# A fitted model's guesses for possibly hypothetical materials

ML-r2SCAN+U run on Ni5CaPt2O8 (space group Cmmm) finished: bulk modulus = 171 GPa
ML-r²SCAN run on AgFe4Ti5O16 (space group P1) finished: bulk modulus = 173 GPa
ML-r²SCAN run on Ca2Ag3Ga (space group R-3m) finished: bulk modulus = 63 GPa
ML-r²SCAN run on Y2Ti8AlMo6Pt4 (space group Pm-3m) finished: bulk modulus = 174 GPa
ML-r²SCAN run on Y12Co6Au (space group Im-3) finished: bulk modulus = 55 GPa
ML-r2SCAN+rVV10 run on C7H6BrNO (space group P212121) finished: bulk modulus = 12.7 GPa
ML-r²SCAN run on Hf12MoW2C15 (space group C2) finished: bulk modulus = 268 GPa
ML-r²SCAN run on MgTcC2 (space group Pm) finished: bulk modulus = 183 GPa
ML-r²SCAN run on CaNi3Zn2 (space group P6/mmm) finished: bulk modulus = 116 GPa
ML-r²SCAN run on WRu2Ir (space group Cmcm) finished: bulk modulus = 350 GPa
ML-r2SCAN+rVV10 run on Rb2LiVBSe5 (space group Fddd) finished: bulk modulus = 19.5 GPa
ML-r²SCAN run on CdY2PdO6 (space group P21/c) finished: bulk modulus = 164 GPa
ML-r²SCAN run on G-phase Ti6Ni16Ge7 finished: bulk modulus = 195 GPa
ML-r²SCAN run on MgSiO3 (space group C2/m) finished: bulk modulus = 141 GPa
ML-r2SCAN+U run on YW4O12 (space group Fmmm) finished: bulk modulus = 214 GPa
ML-r²SCAN run on SrB2Ge2O8 (space group R-3) finished: bulk modulus = 118 GPa
ML-r²SCAN run on Sc5O2Br3 (space group C2/m) finished: bulk modulus = 46.2 GPa
ML-r2SCAN+rVV10 run on C16H12RhCr2O4 (space group P-1) finished: bulk modulus = 13.4 GPa
ML-r2SCAN+rVV10 run on KTlCdTe3 (space group Cc) finished: bulk modulus = 21.4 GPa
ML-r²SCAN run on Y3PdSn2 (space group Pnma) finished: bulk modulus = 71 GPa
ML-GGA-PBEsol run on SiOsRh2 (space group Pnma) finished: bulk modulus = 286 GPa
ML-r2SCAN+rVV10 run on Ba2La2Te6P10Au3 (space group P-1) finished: bulk modulus = 44.3 GPa
ML-r2SCAN+rVV10 run on Li6Mg3CdHg2P6 (space group Pnma) finished: bulk modulus = 57 GPa
ML-r2SCAN+rVV10 run on TlGe3O (space group R-3m) finished: bulk modulus = 59 GPa